Estimated by a model fitted to DFT

A Ba_Hf substitution paired with interstitial nitrogen in monoclinic HfO2 was studied in ML-estimated HSE06, where its energy gain upon Ba_Hf(-2) + N_i(+1) → Ba_Hf–N_i(-1) equals 1.45 eV.
Within surrogate HSE06, interstitial H next to interstitial Mn in 4H-SiC is found to have a binding energy (positive if they attract) (H_i(-1) + Mn_i(0) → H_i–Mn_i(-1)) of 0.74 eV.